All results below come from a machine-learned surrogate that estimates what the named method would give; none is a calculation or measurement. Some random noise has been added.

Turning to the Ag(001)/cubic perovskite-structured SrMoO3(110) junction incorporating 2.3e14 atoms/cm² of B (remark: this method has passed no lab check, and failed one on pairs that react), the ML-estimated r2SCAN+rVV10 work of adhesion (energy per area to part the interface into relaxed surfaces, leaving the impurity where the energy is lower) amounts to 1.3 J m⁻².
For the binding energy E<sub>b</sub> (energy cost of separating the pair) for neutral defects for the carbon-sulfur pair (C<sub>Ge</sub>–S<sub>Ge</sub>) in zinc-blende SiGe (chemically ordered alloy), the ML-estimated hybrid DFT (HSE06) value is 0.7 eV.
Turning to the interface between Ir(001) and rock salt-structured NaF(001) containing Zr at 6.4 atoms per nm² (remark: not checked against measurements), the ML-estimated DFT (r2SCAN) relaxed work of separation (cost per unit area of detaching the film, with the impurity on the more favourable face) amounts to about 0.6 J m⁻².
Evaluating the Eb (neutral pair from neutral constituents, positive = bound) for an interstitial Al atom neighboring an interstitial Co atom in monoclinic zirconium dioxide with ML-estimated hybrid DFT (HSE06) gives 0.2 eV.
Here the binding energy of the complex (neutral defects, energy cost of separating the pair) for H on O's site next to interstitial H in InGaZnO4 (P2/m, an ordered alloy) is given by ML-estimated hybrid DFT (HSE06) as 0.9 eV.
This section concerns an interstitial Sc atom located at the SiGe(110)/ErAu (relaxed from COD 1510124) boundary (remark: an idealized interface), whose solute segregation energy (energy with the dopant at its preferred interface site less that with it in the semiconductor) in ML-estimated DFT (r2SCAN) is about -2.1 eV.
ML-estimated hybrid DFT (HSE06) puts the E_bind (positive if bound) for neutral pair from neutral constituents for a gold–carbon defect pair (Au_{Sr}–C_{Ti}) in tetragonal strontium titanate at 0.4 eV.
The ML-estimated hybrid DFT (HSE06) value of the association energy (energy cost of separating the pair) for neutral pair from neutral constituents for the carbon-phosphorus pair (C_{i}–P_{O}) in monoclinic Ga2O3 is 0.9 eV.
Method: ML-estimated DFT (r2SCAN); property: segregation energy (minimum dopant energy over interface sites minus its energy within the semiconductor); structure: H at an interstitial site placed at the a-Zr0.9Al0.1O1.95-on-Si(001) interface (remark: an idealized interface; a learned potential made the glass); value: -0.8 eV.
The short answer is that the ML-estimated hybrid DFT (HSE06) binding energy (positive if they attract) (between neutral defects) for Li on Al's site next to Mg on Al's site in zinc-blende AlAs (F-43m) is 0.2 eV.
The ML-estimated r2SCAN+rVV10 functional places the relaxed work of adhesion for Rh(111) on delafossite-structured PdCoO2(01-12) with 1.3e15 C atoms per square centimetre between them (remark: this method has passed no lab check, and failed one on pairs that react) at 1.7 J m⁻².
Applied to diamond cubic Si (Fd-3m) containing a single Ta interstitial attached to the InV complex (remark: all defects neutral), ML-estimated hybrid DFT (HSE06) gives the binding energy of the added interstitial as about 2.34 eV.
Within the ML-estimated DFT (r2SCAN) approximation, the solute segregation energy (energy with the dopant at its preferred interface site less that with it in the semiconductor) for the Li_i defect at the junction of HfIr3 and Si(001) (remark: an idealized interface) takes the value -1.01 eV.
